Properties predicted by machine learning

Ta(110) on NaF(110) (rock salt structure)
functional: ML-r2SCAN+rVV10
remark: this method failed a lab check
Young contact angle θ_Y: 133 deg

La (001) on LaAlO3 (11−20)
functional: ML-r2SCAN+rVV10
remark: this method failed a lab check
Young contact angle θ_Y: 29 deg